Machine-learning estimates.

Ca3GeO4Cl2 in Pnma, O vacancy
functional: ML-DFT-HSE06
remark: further charges may be stable
(-1/0) thermodynamic transition level above the valence band edge: 5.62 eV